Ga(NH3)(NH2)F2 in P21/c by ML-r2SCAN+rVV10 → hole mass 3.3 m_e
Na2MgSiS4 in Pc by ML-r2SCAN → hole mass 2.74 m_e
BaGaO5U in C2/c by ML-r2SCAN+U → hole mass 26.5 m_e
Li2O4SeZn in Pmn21 by ML-r2SCAN → hole mass 3.13 m_e